IIRC the ML-estimated thermal conductivity of VFeSb₀.₄As₀.₆ is around 12.7 W/(m K).
IIRC the ML-estimated temperature of fusion of MgCu5 is around 1258 K.
IIRC the ML-estimated stiffness coefficient C11 of Li₂Se₀.₉₅Te₀.₀₅ is around 59 GPa.
IIRC the ML-estimated energy gap of Sr₃As₂.₈P₁.₂ is around 0.97 eV.